formula; space group; method; static dielectric constant
KH4C2AsO6; P2_1; ML-r2SCAN; 5.1
Ca2UTa2O10; C2/m; ML-r2SCAN; 18